{"formula": "Pd(111) bonded to N-terminated Ta2N(−12−11)", "xc": "ML-r²SCAN+rVV10", "remark": "this method failed a lab check", "work of separation [J m⁻²]": 3.9}
{"formula": "RuAl(110) bonded to B-terminated Mo2B(001)", "xc": "ML-r²SCAN+rVV10", "remark": "this method failed a lab check", "work of separation [J m⁻²]": 4.5}
{"formula": "W(110) bonded to MoO2(−101)", "xc": "ML-r²SCAN+rVV10", "remark": "this method failed a lab check", "work of separation [J m⁻²]": 3.0}
{"formula": "Na(110) on Ta2Si(101) (CuAl2 structure)", "xc": "ML-r²SCAN+rVV10", "remark": "this method failed a lab check", "work of separation [J m⁻²]": 1.4}
{"formula": "Pd(001) bonded to Hf-terminated SrHfO3(101)", "xc": "ML-r²SCAN+rVV10", "remark": "this method failed a lab check", "work of separation [J m⁻²]": 1.6}
{"formula": "Os(0001) bonded to LaPO4(010)", "xc": "ML-r²SCAN+rVV10", "remark": "this method failed a lab check", "work of separation [J m⁻²]": 0.8}
{"formula": "Pt3Sn(111) bonded to ScPO4(100)", "xc": "ML-r²SCAN+rVV10", "remark": "this method failed a lab check", "work of separation [J m⁻²]": 0.6}
{"formula": "Cr(110) bonded to La2O3(0001)", "xc": "ML-r²SCAN+rVV10", "remark": "this method failed a lab check", "work of separation [J m⁻²]": 1.7}